formula  symmetry  theory  remark  result
BaSnO3/CaHfO3 on PbHfO3(001)  -  an ML model of a dielectric-dependent hybrid with spin–orbit coupling  this method failed a lab check  VBM of the first layer relative to the second layer -0.17 eV
a-SiO2–B2O3–ZrO2–P2O5 (66.3 mol% SiO2, 10.3 mol% B2O3, 19.4 mol% ZrO2, 4 mol% P2O5)  -  ML-r2SCAN with HSE06's shift  a learned potential made the glass; this method failed a lab check  estimated optical band gap E_g from the Tauc plot 6.09 eV
Tl2Hg2ZnS4  Pbcn, no. 60  ML-r2SCAN+rVV10  -  effective mass of electrons 0.40 m0
CaBeZr2N4  Cmcm, no. 63  ML-r²SCAN  -  mean linear CTE at 300 K 9.3 ppm/°C